A fitted model's guesses for known or invented materials (not simulated directly):

ML-r2SCAN meta-GGA run on IrZn on amorphous ZrO2 (remark: a learned potential made the glass) finished: ideal work of separation with unrelaxed surfaces = 1.44 J m-2
ML-r2SCAN+rVV10 run on F-43m ZrCoBi(110) on P-3m1 TiS2(0001) (remark: this method failed a lab check) finished: work of separation W_sep = 1.37 J m-2
ML-r2SCAN+rVV10, without spin-orbit coupling, averaged at 300 K, over all directions run on MgSrBaAsP [Cmc21] finished: average hole effective mass = 0.67 m0
ML-r2SCAN meta-GGA run on intermetallic Yb5CuSn3 [P63/mcm] finished: rigidity modulus = 29.0 GPa
ML-r2SCAN with HSE06 band edges run on SnSiO4 [I41/a], tin-on-silicon antisite (remark: further charges may be stable) finished: E(1+/0) - E_VBM = 0.87 eV
ML-r2SCAN+rVV10 on a learned potential's paths run on FePtTa6 [C2/m], Ta migration by the interstitial mechanism, path: the easiest finished: diffusion energy barrier = 0.47 eV
ML-r2SCAN+rVV10 run on Zn–Ge–Ga–W–O glass (21.5 at.% Zn, 8.3 at.% Ge, 5.2 at.% Ga, 4.8 at.% W and 60.2 at.% O) (remark: a learned potential made the glass) finished: formation energy per atom = -1.81 eV atom⁻¹
ML-r2SCAN meta-GGA run on CdPo [P42/n], (001) surface finished: surface energy = 0.09 J m-2